These calculated values have been blurred a little, so none is exact

When a C-on-Si substitution next to an interstitial Li atom (C_Si–Li_i) in α-quartz SiO2 is calculated with approximate HSE06 hybrid DFT (remark: C_Si–Li_i can rearrange into a lower defect), the (0/−) acceptor level above the valence band is 6.25 eV.

When Ge on C's site next to a vacancy of C in C [Fd-3m] is calculated with approximate HSE06 hybrid DFT, the (0/−) acceptor level above the valence band is 1.86 eV.

We ran approximate HSE06 hybrid DFT on an Al-on-B substitution next to a Be-on-B substitution (Al_B–Be_B) in hexagonal BN and found that its (0/−) acceptor level above the valence band is 1.31 eV.

We ran approximate HSE06 hybrid DFT on C on O's site next to C on O's site in beta-Ga2O3 [C2/m] and found that its (−/2−) double acceptor level above the valence band is 2.65 eV.

We ran approximate HSE06 hybrid DFT on B on Mg's site next to Ti on Mg's site in MgO [Fm-3m] (remark: B_Mg–Ti_Mg(-2) has rearranged away from the named sites; the host may rearrange around B_Mg–Ti_Mg(-2); some electrons of B_Mg–Ti_Mg(-2) may be the host's own; B_Mg–Ti_Mg can rearrange into a lower defect) and found that its (−/2−) double acceptor level above the valence band is 5.55 eV.

We ran approximate HSE06 hybrid DFT on Si on Ga's site next to a vacancy of O in InGaZnO4 [P2/m] (an ordered alloy) and found that its (3+/+) transition level above the valence band is 3.04 eV.

When a Ba-on-Hf substitution next to a Sn-on-Hf substitution (Ba_Hf–Sn_Hf) in m-HfO2 is calculated with approximate HSE06 hybrid DFT (remark: the host may rearrange around Ba_Hf–Sn_Hf(+1); a lower state of Ba_Hf–Sn_Hf(+1) may be missing; the host may rearrange around Ba_Hf–Sn_Hf(0)), the (+/0) donor level above the valence band is 0.5 eV.

We ran approximate HSE06 hybrid DFT on Hf on La's site next to Zr on La's site in hexagonal La2O3 [P-3m1] (remark: a level of Hf_La–Zr_La(-1) may be missing) and found that its (−/2−) double acceptor level above the valence band is 5.6 eV.

When a Nb-on-Sn substitution next to a Sb-on-Sn substitution (Nb_Sn–Sb_Sn) in rutile SnO2 [P42/mnm] is calculated with approximate HSE06 hybrid DFT, the (2+/+) double donor level above the valence band is 2.8 eV.

When a Si-on-Zr substitution next to interstitial O (Si_Zr–O_i) in monoclinic ZrO2 [P21/c] is calculated with approximate HSE06 hybrid DFT, the (0/2−) transition level above the valence band is 1.6 eV.

We ran approximate HSE06 hybrid DFT on a Zn-on-Al substitution next to a N vacancy defect (Zn_Al–v_N) in wurtzite AlN (remark: at or just beyond a band edge in HSE06) and found that its (2−/3−) triple acceptor level above the valence band is 5.81 eV.

When a N antisite on the O site next to an interstitial H atom (N_O–H_i) in sinoite (Si2N2O) is calculated with approximate HSE06 hybrid DFT, the (0/2−) transition level above the valence band is 5.82 eV.

When a Hf-on-Al substitution next to an Al vacancy defect (Hf_Al–v_Al) in theta-Al2O3 is calculated with approximate HSE06 hybrid DFT, the (+/0) donor level above the valence band is 0.8 eV.

When O on N's site next to a vacancy of Si in beta-Si3N4 [P63/m] is calculated with approximate HSE06 hybrid DFT (remark: the host may rearrange around O_N–v_Si(+1); the host may rearrange around O_N–v_Si(0); O_N–v_Si can rearrange into a lower defect), the (+/0) donor level above the valence band is 0.18 eV.

We ran approximate HSE06 hybrid DFT on a N-on-C substitution next to a P-on-Si substitution (N_C–P_Si) in 3C-SiC [F-43m] and found that its (2+/0) transition level above the valence band is 2.01 eV.

We ran approximate HSE06 hybrid DFT on a Ca-on-La substitution next to an interstitial H atom (Ca_La–H_i) in rhombohedral LaAlO3 [R-3c] and found that its (0/2−) transition level above the valence band is 4.69 eV.